Estimates for ideal, clean interfaces

When Fd-3m NdPt2(100) on P-3m1 Co2AlSi2(01-11) is calculated with ML-predicted r2SCAN+rVV10, the work of separation is 3.23 J/m².

We ran ML-predicted r2SCAN+rVV10 on β-Co(100) deposited on RbDyO2(0001) (remark: this method failed a lab check: work of separation) and found that its work of separation is 0.4 J/m².

We ran ML-predicted r2SCAN+rVV10 on Y2C(0001) deposited on TbVO4(100) (remark: this method failed a lab check: work of separation) and found that its work of separation is 2.55 J/m².

When Ti4O5(101) deposited on Zr(0001) is calculated with ML-predicted r2SCAN+rVV10, the work of separation is 3.29 J/m².

We ran ML-predicted r2SCAN+rVV10 on LaMg(100) deposited on Hf3Al3C5(0001) and found that its work of separation is 2.34 J/m².

We ran ML-predicted r2SCAN+rVV10 on the CoAl(110)/Ni2Si(100) (Co2Si type) interface (remark: this method has passed no lab check, and failed one on pairs that react) and found that its work of separation is 3.78 J/m².

We ran ML-predicted r2SCAN+rVV10 on PtSb(10-10) deposited on CuAu(001) and found that its work of separation is 2.26 J/m².

We ran ML-predicted r2SCAN+rVV10 on Nb(110) deposited on SiO2(001) [I-42d] (remark: this method failed a lab check: work of separation) and found that its work of separation is 2.73 J/m².

We ran ML-predicted r2SCAN+rVV10 on Na(110) deposited on La2Si2O7(001) (remark: this method failed a lab check: work of separation) and found that its work of separation is 0.9 J/m².

When Mo5Si3(110) deposited on Th3P4(110) is calculated with ML-predicted r2SCAN+rVV10 (remark: this method failed a lab check: work of separation), the work of separation is 2.97 J/m².

We ran ML-predicted r2SCAN+rVV10 on Al(111) on SrMoO3(110) (cubic perovskite structure) (remark: this method has passed no lab check, and failed one on pairs that react) and found that its work of separation is 1.67 J/m².

We ran ML-predicted r2SCAN+rVV10 on ZrRu(111) deposited on BaMg2As2(0001) (remark: this method failed a lab check: work of separation) and found that its work of separation is 2.97 J/m².

When Co2MnGa(110) deposited on Sr2Nb2O7(010) is calculated with ML-predicted r2SCAN+rVV10 (remark: this method failed a lab check: work of separation), the work of separation is 1.27 J/m².

When VH2(111) deposited on BiTi8O7(010) is calculated with ML-predicted r2SCAN+rVV10, the work of separation is 1.88 J/m².

We ran ML-predicted r2SCAN+rVV10 on Bi2OS2(001) deposited on WS2(0001) and found that its work of separation is 0.36 J/m².

We ran ML-predicted r2SCAN+rVV10 on Fm-3m NiSi2(111) on Pm-3m YMg(110) and found that its work of separation is 2.71 J/m².

When ThIr5(10-10) deposited on FeAs2(001) is calculated with ML-predicted r2SCAN+rVV10 (remark: this method failed a lab check: work of separation), the work of separation is 3.38 J/m².

When Pd(110) deposited on InSe(0001) [P-6m2] is calculated with ML-predicted r2SCAN+rVV10 (remark: this method failed a lab check: work of separation), the work of separation is 1.23 J/m².

We ran ML-predicted r2SCAN+rVV10 on IrO2(100) deposited on V2AlC(0001) and found that its work of separation is 5.83 J/m².

We ran ML-predicted r2SCAN+rVV10 on R-3m MoB2(10-11) on P6/mmm TaB2(10-11) and found that its work of separation is 4 J/m².

We ran ML-predicted r2SCAN+rVV10 on BaZrO3(100) deposited on MgGeP2(001) and found that its work of separation is 1.29 J/m².

We ran ML-predicted r2SCAN+rVV10 on Pm-3m ZrIr3(100) on Fm-3m LaMg3(100) and found that its work of separation is 3.93 J/m².

When the TiN(001)/Pd-terminated PdCoO2(0001) (delafossite type) interface is calculated with ML-predicted r2SCAN+rVV10 (remark: this method has passed no lab check, and failed one on pairs that react), the work of separation is 3.11 J/m².

We ran ML-predicted r2SCAN+rVV10 on LuRh2(100) deposited on K3AuO(100) (remark: this method failed a lab check: work of separation) and found that its work of separation is 1.29 J/m².

We ran ML-predicted r2SCAN+rVV10 on Pb(001) on Ta2C(0001) (anti-CdI2 structure) (remark: this method has passed no lab check, and failed one on pairs that react) and found that its work of separation is 2.56 J/m².

We ran ML-predicted r2SCAN+rVV10 on WSe2(0001) deposited on AlP(100) and found that its work of separation is 0.36 J/m².

When FeGa3(001) deposited on BaO(100) is calculated with ML-predicted r2SCAN+rVV10, the work of separation is 1.09 J/m².

We ran ML-predicted r2SCAN+rVV10 on CsGeI3(11-20) deposited on PrOCl(001) and found that its work of separation is 0.19 J/m².

When Fm-3m NiSi2(111) on Fm-3m LaSb(100) is calculated with ML-predicted r2SCAN+rVV10, the work of separation is 1.33 J/m².

When Fm-3m LaMg3(110) on Cmc21 Ge2ON2(110) is calculated with ML-predicted r2SCAN+rVV10 (remark: this method failed a lab check: work of separation), the work of separation is 2.85 J/m².

When HoRh(100) deposited on K2SnCl6(110) is calculated with ML-predicted r2SCAN+rVV10 (remark: this method failed a lab check: work of separation), the work of separation is 1.97 J/m².

When In(110) deposited on Zr2Ni(101) is calculated with ML-predicted r2SCAN+rVV10, the work of separation is 2.63 J/m².